molybdenum oxytetrafluoride (I4) / ML-r2SCAN+rVV10 / vibrational contribution to the free energy at 200 K: 48.6 meV/atom